According to ML-r2SCAN+rVV10, Ra3Se4I2 in P21 (at 300 kelvin) has an isotopically pure lattice thermal conductivity of 0.53 W/(m K). According to ML-DFT (r2SCAN), GdZn3N3 in P63/mmc (at 300 K) has an isotopically pure lattice thermal conductivity of 5.6 W/(m K). According to ML-DFT (r2SCAN), Al12Ta3Nd3O29 in P-1 (at 300 kelvin) has an isotopically pure lattice thermal conductivity of 5.3 W/(m K). At the ML-DFT (r2SCAN) level, CeHf3O8 in P-1 (at 300 K) shows an isotopically pure lattice thermal conductivity of 3.8 W/(m K). At the ML-DFT (r2SCAN) level, Zr2TiTl12O12 in P312 (temperature: 300) shows a mean lattice thermal conductivity with one isotope of each element at 300 K by the Boltzmann equation in r2SCAN of 0.81 W/(m K). At the ML-DFT (r2SCAN) level, GaAsO4·H2O in P-1 (at 300 K) shows an isotopically pure lattice thermal conductivity of 5.3 W/(m K). According to ML-DFT (r2SCAN), Be2BaH7 in P41212 (at 300 kelvin) has an isotopically pure lattice thermal conductivity of 2.39 W/(m K). At the ML-DFT (r2SCAN) level, CaCuAs2O7 in P21/c (at 300 K) shows an isotopically pure lattice thermal conductivity of 2.41 W/(m K).